Estimated by a model fitted to DFT

{"formula": "CuAu(101) on V2C(111) (ζ-Fe2N structure)", "xc": "estimated r2SCAN+rVV10", "remark": "this method has passed no lab check, and failed one on pairs that react", "ideal work of separation (W_sep) [J m-2]": 2.92}